A machine-learned model estimated all of the following values to approximate the stated functional; they are not calculations or measurements. Some random noise has been added.

[surrogate HSE06] The binding energy (neutral pair relative to its separate neutral parts, positive if bound) for the Cu_Y substitutional defect and a single O vacancy side by side in bixbyite Y2O3 is 6.30 eV.
Our surrogate r2SCAN estimate of the interface segregation energy (referenced to the dopant inside the semiconductor, negative if the best interface site attracts it) for substitutional Se on the Ge site at the interface that Ge(001) forms with HfSi2 (remark: an idealized interface) is -3.68 eV.
For a system consisting of an interstitial Hf atom at the Mo3Si/SiGe(110) interface (remark: an idealized interface), the surrogate r2SCAN interfacial dopant segregation energy is -2.95 eV.
Note that the surrogate r2SCAN interfacial work of separation (both surfaces relaxed, impurity retained by the one that binds it more strongly) for LiCl(110) (rock salt structure) coated with TiAl(101), with 1.4e15 H atoms per square centimetre at the boundary (remark: not checked against measurements) is 0.1 J/m².
In surrogate r2SCAN, the segregation energy (negative when the best interface site is more stable than a site inside the semiconductor) associated with a single N interstitial placed at the WGe2 (MoSi2 type)-on-Si(001) interface (remark: an idealized interface) is about -1.1 eV.
For ilmenite-type MgTiO3(10-14) coated with Nb(110), with S at 10.7 atoms per nm² at the boundary (remark: not checked against measurements), the work of separation (relaxed, with the impurity staying on whichever surface gives the lower energy) at the surrogate r2SCAN level of theory is about 0.4 J/m².
